Surrogate-model predictions

[estimated HSE06] diamond cubic Si, Pd at a site normally held by Si as a nearest neighbour of an interstitial Cu atom: energy lowering upon pairing, Pd_Si(-1) + Cu_i(0) → Pd_Si–Cu_i(-1) = 1.05 eV
[ML-predicted HSE06] HfZrO4 in Pc, Te occupying one O site adjacent to Ta occupying one Zr site, an ordered alloy: binding energy in the neutral charge state = 0.58 eV
[ML-estimated HSE06] bixbyite In2O3, substitutional Mn on the In sublattice next to a P atom occupying an In site: complex binding energy with E_F at mid-gap = 0.25 eV
[estimated HSE06] baddeleyite (ZrO2), I_O-Mg_Zr complex: binding energy (positive if they attract) (I_O(+3) + Mg_Zr(0) → I_O–Mg_Zr(+3)) = 2.31 eV
[estimated HSE06] zinc-blende GaAs in F-43m, S substituting for As in the first coordination shell of Ti on the Ga sublattice: binding energy of the complex formed via S_As(+1) + Ti_Ga(0) → S_As–Ti_Ga(+1) = 0.19 eV
[ML-estimated HSE06] wurtzite ZnO, Mn at an interstitial site and Mg occupying one Zn site on neighbouring sites: binding energy for E_F pinned at mid-gap = 0.06 eV
[surrogate HSE06] zinc-blende GaSb, Mg_Ga-C_i complex: charge-neutral pair binding energy = 0.4 eV
[estimated HSE06] litharge-type SnO, La-on-Sn substitution in the first coordination shell of the Sc-on-Sn substitution: pair binding energy for a Fermi level at the conduction band's bottom = -0.06 eV
[ML-HSE06] monoclinic HfO2, nearest-neighbour configuration of a single Li interstitial and the Li_i defect: equilibrium binding energy at the conduction band's bottom = 0.21 eV
[ML-estimated HSE06] α-Al2O3, manganese in place of one aluminum atom paired with zinc on the aluminum site: reaction energy gain for Mn_Al(+1) + Zn_Al(-1) → Mn_Al–Zn_Al(0) = 0.64 eV
[ML-predicted HSE06] bulk 2H-MoS2, complex of a single Cr interstitial and interstitial C at nearest-neighbour separation: binding energy for C_i(+1) + Cr_i(+1) → C_i–Cr_i(+2) = 0.96 eV
[surrogate HSE06] crystalline InGaZnO4, with Ga and Zn ordered in rows, Zn vacancy and the Cr_i defect side by side: energy released by the reaction v_Zn(-2) + Cr_i(+3) → v_Zn–Cr_i(+1) = 4.59 eV
[ML-HSE06] rhombohedral LaAlO3, nearest-neighbour configuration of substitutional S on the O site and Y at a site normally held by La: binding energy associated with S_O(+4) + Y_La(0) → S_O–Y_La(+4) = 0.35 eV
[ML-HSE06] 4H-SiC, nearest-neighbour pair of Ge occupying one Si site and substitutional H on the Si site: pair binding energy at total charge -2 = 0.18 eV
[ML-HSE06] tetragonal SrTiO3 in I4/mcm, indium in place of one strontium atom paired with a vacant oxygen site: complex binding energy, In_Sr(+1) + v_O(+2) → In_Sr–v_O(+3) = 0.08 eV
[estimated HSE06] β-Ga2O3, Li_i defect and Ag on the Ga sublattice on neighbouring sites: binding energy of the complex formed via Ag_Ga(0) + Li_i(+1) → Ag_Ga–Li_i(+1) = 0.44 eV
[ML-HSE06] CuAu-type InGaAs2, complex of S at an As site and W on the Ga site, an ordered alloy: fixed-charge binding energy for S_As(+1) + W_Ga(+1) + 2 e⁻ → S_As–W_Ga(0) = 0.07 eV
[ML-predicted HSE06] cubic GaP, Sn on Ga's site next to interstitial Cr: binding energy (attraction positive) for Sn_Ga(+1) + Cr_i(+1) → Sn_Ga–Cr_i(+2) = -0.37 eV
[estimated HSE06] wurtzite BeO in P63mc, chlorine atom occupying an oxygen site next to substitutional fluorine on the oxygen sublattice: binding energy (positive if they attract) (Cl_O(-1) + F_O(-1) → Cl_O–F_O(-2)) = 2.07 eV
[ML-HSE06] α-quartz SiO2, Na_Si-K_i complex: binding energy (positive if they attract) (Na_Si(-2) + K_i(+1) → Na_Si–K_i(-1)) = 3.12 eV
[ML-estimated HSE06] ZnTe in F-43m, La_Zn substitutional defect as a nearest neighbour of interstitial Be: binding energy of the pair in charge state +1 = 0.27 eV
[ML-estimated HSE06] ZB InP, Nb_In substitutional defect directly beside a vacancy left by a missing P atom: binding energy (positive if they attract) (Fermi level at mid-gap) = 0.42 eV
[estimated HSE06] zinc-blende SiGe in F-43m, C on Si's site next to Mg on Si's site, an ordered alloy: reaction energy gain for C_Si(0) + Mg_Si(-1) → C_Si–Mg_Si(-1) = 0.33 eV
[ML-estimated HSE06] periclase (MgO), Zn on Mg's site next to interstitial Co: binding energy (positive if they attract) (Zn_Mg(0) + Co_i(-1) → Zn_Mg–Co_i(-1)) = 0.78 eV